Properties predicted by machine learning for materials that may not exist (not calculations):

An isolated La solute atom in Ir (Fm$\bar{3}$m) was studied in ML-r2SCAN meta-GGA, where its solution energy E$_{sol}$ (elemental solute reference) equals 1.8 eV.
Rh$_3$Sn on top of amorphous Al$_2$O$_3$ was studied in ML-r2SCAN meta-GGA (remark: a learned potential made the glass), where its unrelaxed interfacial separation energy per unit area equals 0.8 J/m².
RbCs$_2$Mn$_2$F$_7$ (I4/mmm) was studied in ML-r2SCAN+U, where its electron effective mass m* equals 0.5 m_e.
Within ML-r2SCAN meta-GGA, UZr$_3$Mg$_4$ (P4mm) is found to have an E$_{form}$ of 0.0 eV/atom.
Within ML-DFT (PBEsol), Dy$_2$Zn$_3$Sn$_3$ (Pmmm) is found to have a room-temperature resistivity of 18 micro-ohm cm.
SnO$_2$(100) covered by Au(100) was studied in ML-r2SCAN+rVV10 with HSE06 band edges (remark: this method failed a lab check), where its Schottky barrier to the conduction band equals -0.3 eV.
Y$_2$S$_3$ (P$\bar{4}$3m) (temp. 300 K) was studied in ML-r2SCAN meta-GGA, where its phonon thermal conductivity of the isotopically pure crystal equals 2.7 W m⁻¹ K⁻¹.
Within ML-r2SCAN meta-GGA, the (112) surface of La3SnSi (I4/mcm) is found to have a work function φ of 2.6 eV.
Within ML-r2SCAN meta-GGA, amorphous Fe81B8Si11 (remark: a learned potential made the glass) is found to have a per-atom formation energy of 0.0 eV/atom.
YSnSi (Cmcm) was studied in ML-r2SCAN meta-GGA, where its plasma frequency equals 5.2 eV.
Within ML-r2SCAN meta-GGA, amorphous Fe79Zr16Al5 (remark: a learned potential made the glass) is found to have a per-atom formation energy of 0.0 eV/atom.
Within ML-r2SCAN meta-GGA, a (001)-oriented surface of H$_6$Nb$_2$S$_7$ (P$\bar{1}$) is found to have an E$_{surf}$ of 0.1 J/m².
Within ML-r2SCAN+rVV10, LiCd$_2$InSe$_4$ (Cm) (remark: without LO-TO splitting) is found to have a top zone-centre optical mode of 343 cm^-1.
Within ML-r2SCAN meta-GGA, ScSb$_2$ (Pnma) is found to have a plasma frequency of 3.3 eV.
AgBr5 (Cmcm) was studied in ML-r2SCAN+rVV10, where its m$_h$* equals 0.9 m_e.
Within ML-r2SCAN+rVV10 with HSE06 band edges, a phosphorus vacancy defect in Al$_2$AsP (P$\bar{4}$m2) (at the chemical potential limit most favorable to the defect) (remark: further charges may be stable) is found to have a ΔH$_f$ (E$_F$ = E$_{VBM}$ + E$_g$/2) of 2.6 eV.
Within ML-r2SCAN meta-GGA, FrLiRuF$_6$ (P$\bar{3}$1c) is found to have a m$_h$* of 31 m_e.
NbIrGaPt (Pmmm) was studied in ML-r2SCAN meta-GGA, where its estimated band gap equals 0.0 eV.
Within ML-RPBE, the (001) surface of Cu6Ir4Ag9Al (C2/m) is found to have an E$_{ads}$(H) from RPBE of 0.2 eV.
Within ML-r2SCAN meta-GGA, LiSc2CoC4 (Immm) is found to have an estimated band gap of 0.0 eV.
Within ML-r2SCAN+rVV10, a (105)-oriented surface of Sr$_4$ThO$_4$N (I4/mmm) is found to have an E$_{surf}$ of 0.8 J/m².
Within ML-r2SCAN meta-GGA, HfPd$_6$Cu (P4/mmm) is found to have an estimated band gap of 0.0 eV.
A (100)-oriented surface of AuFe$_2$ (Fm$\bar{3}$m) was studied in ML-r2SCAN meta-GGA, where its work function φ equals 4.5 eV.
Within an ML model of a dielectric-dependent hybrid + SOC, the interface of PbGeO$_3$ with NaSbO$_3$, strained to Sr$_{0.5}$Pb$_{0.5}$Ti$_{0.75}$Ge$_{0.25}$O$_3$ (001) (remark: this method failed a lab check) is found to have a CBO (NaSbO$_3$ relative to PbGeO$_3$) of 0.9 eV.
Within ML-r2SCAN+rVV10, a (101)-oriented surface of AgHg$_2$ScS$_4$ (I$\bar{4}$2m) is found to have an E$_{surf}$ of 0.4 J/m².
Within ML-r2SCAN+rVV10, Cu(111) on TiSi2(001) (C54 structure) (remark: this method failed a lab check) is found to have a work of separation of 3.2 J/m².
A (10$\bar{1}$1)-oriented surface of Pb$_4$Y$_3$BiO$_{14}$ (R$\bar{3}$m) (from the bulk band edges) was studied in ML-HSE06 hybrid DFT, where its ionization energy equals 6.8 eV.
amorphous Si19Ge12Se53Te16 was studied in ML-HSE06 hybrid DFT (remark: a learned potential made the glass), where its estimated E$_g$ (without band tails) equals 2.2 eV.
Within ML-r2SCANh, wallisite TlPbCuAs2S5 (remark: without LO-TO splitting) is found to have a top zone-centre optical mode of 386 cm^-1.
Cmcm AgCuS(010) on Pnma CaZrO3(010) was studied in ML-r2SCAN+rVV10 with HSE06 band edges, where its VBO (AgCuS relative to CaZrO$_3$) equals 1.8 eV.
Within ML-r2SCAN meta-GGA, chlorine in hexagonal close-packed cobalt at 650 K is found to have a segregation free energy at grain boundaries (ΔF$_{seg}$) of -1.1 eV.
Within ML-r2SCAN meta-GGA, crystalline Zr$_3$Mo on top of amorphous Al$_2$O$_3$ (remark: a learned potential made the glass) is found to have an unrelaxed interfacial separation energy per unit area of 3.8 J/m².